Machine-learning estimates for materials that may not exist

ML-r2SCAN run on ZnGa2Se2S2 in C2, (1 0 0)-oriented surface finished: ionization energy = 6.20 eV
ML-r2SCAN run on MgZnSi2As4 in I-4, (102) surface finished: ionization energy = 5.32 eV
ML-r2SCAN run on La2AsPO8 in P-4, (112) surface finished: ionization energy = 6.78 eV
ML-r2SCAN run on NaNbN2 in R-3m, (10-14)-oriented surface finished: ionization energy = 4.16 eV
ML-r2SCAN run on AlGeTe3 in R-3, (11-23)-oriented surface finished: ionization energy = 5.48 eV
ML-r2SCAN run on EuGe7P16 in P2/m, (010) surface finished: ionization energy = 4.40 eV
ML-r²SCAN+U run on Sr3Fe2HfO8 in P4/mmm, (1 0 3)-oriented surface finished: ionization energy = 4.71 eV
ML-r2SCAN run on Tl3IrO3 in P213, (100) surface finished: ionization energy = 4.24 eV
ML-r2SCAN run on CuAlSiTe4 in I-4, (2 1 0)-oriented surface finished: ionization energy = 5.24 eV
ML-r2SCAN run on La3AlN4 in R-3m, (01-18)-oriented surface finished: ionization energy = 2.78 eV
ML-r²SCAN+rVV10 run on KBiO2 in C2/c, (1 1 0)-oriented surface finished: ionization energy = 3.72 eV
ML-PBEsol run on Ga36AsN35 in P3m1, (11-20)-oriented surface finished: ionization energy = 5.53 eV
ML-r2SCAN run on Tl2TiO3 in Pnma, (1 0 1)-oriented surface finished: ionization energy = 4.87 eV
ML-r2SCAN run on Se3SrGe2 in P21/m, (100) surface finished: ionization energy = 4.98 eV
ML-r²SCAN+rVV10 run on Na3In3HfS8 in P2_1/m, (1 0 -3)-oriented surface finished: ionization energy = 5.74 eV
ML-r2SCAN run on MgGa2ON2 in P2_1/m, (1 0 1)-oriented surface finished: ionization energy = 5.15 eV
ML-r²SCAN+rVV10 run on CaMg2Sb2 in P-3m1, (01-12)-oriented surface finished: ionization energy = 4.16 eV
ML-r2SCAN run on Mg2Zr3O6(WO3)2 in P2_13, (1 1 0)-oriented surface finished: ionization energy = 4.43 eV
ML-r2SCAN run on LaMgInTe4 in I-4, (112) surface finished: ionization energy = 5.53 eV
ML-r2SCAN run on K3LuSi2O7 in P63/mmc, (11-21) surface finished: ionization energy = 4.03 eV
ML-r²SCAN+rVV10 run on ZnSnO2 in Pca2_1, (1 0 0)-oriented surface finished: ionization energy = 5.57 eV
ML-r²SCAN+D4 run on MgBeSi4Ge2Sb10 in C2/m, (2 0 -1)-oriented surface finished: ionization energy = 4.65 eV
ML-r²SCAN+rVV10 run on Mg2MoO5 in C2/c, (110) surface finished: ionization energy = 7.17 eV
ML-r2SCAN run on ordered In0.25Ga0.75Te in P6_3mc, (10-10)-oriented surface finished: ionization energy = 5.11 eV
ML-r2SCAN run on La2Mg3SiP6 in Pnma, (2 1 2)-oriented surface finished: ionization energy = 4.16 eV
ML-r2SCAN run on NiLuFeO4 in Pnma, (1 2 1)-oriented surface finished: ionization energy = 5.17 eV
ML-r²SCAN+rVV10 run on Li7Ti12NbO30 in R3, (3-1-21) surface finished: ionization energy = 7.02 eV
ML-r2SCAN run on MgHf(PO4)2 in C2/m, (1 1 -2)-oriented surface finished: ionization energy = 7.72 eV
ML-r²SCAN+rVV10 run on RbBrO4 in Pnma, (2 0 1)-oriented surface finished: ionization energy = 7.72 eV
ML-r²SCAN+rVV10 run on BeAu2SiTe4 in I-4, (1 0 0)-oriented surface finished: ionization energy = 4.93 eV
ML-r2SCAN run on ThTi2O6 in C2/c, (1 1 1)-oriented surface finished: ionization energy = 7.10 eV
ML-r²SCAN+rVV10 run on ErPSe4 in I4_1/acd, (1 1 0)-oriented surface (remark: 4f levels left out) finished: ionization energy = 6.05 eV